# Estimates from a network trained on simulations for real and hypothetical materials (not first-principles results)

Q: What does ML-HSE06+SOC give for the interface of Al₀.₉₃₇₅In₀.₀₆₂₅N with Ga₀.₈₇₅In₀.₁₂₅N (substrate: GaN(101̄0)) (remark: this method failed a lab check)?
A: The valence band offset (In₀.₀₆₂₅Al₀.₉₃₇₅N relative to In₀.₁₂₅Ga₀.₈₇₅N) is -0.7 eV.

Task: estimate the ML-r²SCAN+rVV10 result for Tl2Ag2ThS4 (C2/m).
Answer: lattice contribution to the thermal conductivity at 300 K (directional average, single isotope per element, r2SCAN + BTE) 0.6 W/m-K

Task: estimate the ML-r2SCAN result for a-HfO₂ with a crystalline W₃Os metal gate (remark: a learned potential made the glass).
Answer: work of adhesion W_ad for rigid separation 3.0 J/m²

Task: estimate the ML-r²SCAN+rVV10 result for AcZn₂AgSe₃S (No. 1).
Answer: incompressibility 60 GPa

Task: estimate the ML-r²SCAN+rVV10 result for a (110) slab of Ca₉SiTe₆S₄O (No. 216).
Answer: valence band maximum below the vacuum level 4.9 eV

Q: What does ML-r2SCAN give for an YSb/CdTe(001) Schottky junction?
A: The specific interface energy γ_i is -0.2 J/m².

Q: What does ML-r²SCAN+rVV10 with HSE06 band edges give for baryte-type BaSO₄(100) covered by Pt₃Sn(111)?
A: The n-type SBH is 3.9 eV.

Task: estimate the ML-r²SCANh result for Ag₂Zn₆Tl₃LiS₁₂ (No. 121).
Answer: estimated energy band gap 1.5 eV

Task: estimate the ML-r²SCAN+rVV10 result for Mg₀.₄₈Zn₀.₃₉In₀.₁₃O₁.₀₆ glass (remark: a learned potential made the glass).
Answer: elastic modulus (E) 108 GPa

Q: What does ML-r2SCAN give for the v_Ba (q = 0) defect in Cu₂MgBa (No. 166) (in the barium-rich limit)?
A: The formation enthalpy is 2.1 eV.

Q: What does ML-HSE06 give for NiNa₂N₆ (No. 123)?
A: The ε_∞ is 3.4.

Task: estimate the ML-r²SCAN+U result for Ti₇Cr₁₃O₃₀ (No. 1).
Answer: effective mass (holes) 17 m₀

Task: estimate the ML-r2SCAN result for Bi₄Rh₄TiHf₂ (No. 121).
Answer: ε_∞ 20

Q: What does ML-r2SCAN give for Pb12Nb4O21 (C2/m)?
A: The estimated energy band gap is 1.3 eV.

Task: estimate the ML-r²SCAN+rVV10 result for a (010) slab of CdAg₂GeTe₂O₂ (No. 5).
Answer: valence band maximum below the vacuum level 5.5 eV

Task: estimate the ML-HSE06 result for Li on Mg's site in Li2Mg2(SO4)3 (Pbcn) (remark: further charges may be stable).
Answer: (0/−) CTL above the VBM 0.9 eV

Task: estimate the ML-r²SCAN+rVV10, from the Fermi surface result for AuBiTe₃Cl (No. 164).
Answer: mean plasma energy ħω_p 2.2 eV

Task: estimate the ML-r²SCAN+rVV10 on a learned potential's paths result for v_Si migration in silicon monoselenide (No. 55) (path: the easiest).
Answer: migration barrier 0.8 eV

Task: estimate the ML-r2SCAN result for Al₃La₃Sr₆Ge₂O₁₉ (No. 14).
Answer: E_form -3.2 eV atom⁻¹

Q: What does ML-r²SCAN with HSE06's shift give for Ge₀.₅₄Se₀.₂₅S₀.₂₁ glass (remark: a learned potential made the glass; this method failed a lab check)?
A: The estimated optical gap E_opt from Tauc extrapolation is 0.7 eV.

Task: estimate the ML-HSE06 result for AsSSe2 (P1).
Answer: E_form -0.1 eV atom⁻¹

Q: What does ML-HSE06+SOC give for the interface of ZnTe₀.₅₆₂₅S₀.₄₃₇₅ with AlSb₀.₃₇₅As₀.₆₂₅ (substrate: GaSb(110)) (remark: this method failed a lab check)?
A: The valence band offset (ZnS₀.₄₃₇₅Te₀.₅₆₂₅ relative to AlAs₀.₆₂₅Sb₀.₃₇₅) is -0.4 eV.

Q: What does ML-HSE06+SOC give for the interface of Al₀.₇₅In₀.₂₅As with In₀.₆₈₇₅Ga₀.₃₁₂₅As₀.₆₈₇₅P₀.₃₁₂₅ (substrate: GaAs(001)) (remark: this method failed a lab check)?
A: The valence band offset (In₀.₂₅Al₀.₇₅As relative to In₀.₆₈₇₅Ga₀.₃₁₂₅As₀.₆₈₇₅P₀.₃₁₂₅) is -0.4 eV.

Task: estimate the ML-r2SCAN result for SrB₄Se₇ (No. 31).
Answer: lattice contribution to the thermal conductivity at 300 K (directional average, single isotope per element, r2SCAN + BTE) 2.3 W/m-K

Task: estimate the ML-r2SCAN result for Sn₂Rb₂Si₂O₇ (No. 164) (remark: without LO-TO splitting).
Answer: highest-frequency Γ mode without LO–TO splitting 1059 cm^-1

Task: estimate the ML-r2SCAN result for a single In ↔ Ge site swap in In₄BaGe₂ (No. 136) (charge: 0).
Answer: energy cost of swapping two nearby atoms 0.3 eV

Task: estimate the ML-r²SCAN+rVV10 result for a cubic VN(100)/half-Heusler ZrCoBi(100) junction (remark: this method failed a lab check).
Answer: work of separation W_sep 2.0 J/m²

Q: What does ML-PBEsol give for the (001) surface of Mn2AlGe2 (Cm)?
A: The WF is 4.7 eV.

Task: estimate the ML-RPBE result for a (112) slab of LaRh₂Si (No. 63).
Answer: ΔE_OH* (RPBE) -1.1 eV

Q: What does ML-r2SCAN give for Hf₂ZnCaN₄ (No. 82) (absolute temperature 300 K)?
A: The phonon thermal conductivity of the isotopically pure crystal is 10 W/m-K.

Task: estimate the ML-r²SCAN, quasi-harmonic to first order result for Ti₃Zr₄La₃As₁₆ (No. 15).
Answer: average linear CTE at 300 K (r2SCAN) 11 ppm/K

Q: What does ML-r2SCAN give for CeCrOS2 (C2/m)?
A: The E_form is -2.3 eV atom⁻¹.